A (001)-oriented surface of Bi2GeZnO6 (C2/c) (from the bulk band edges) was studied in ML-r2SCAN+U, where its conduction band minimum below the vacuum level equals 3.00 eV.

Within ML-r2SCAN, Cu3TiO5 (P21/c) is found to have a mean atomic volume of 10.3 Å³/atom.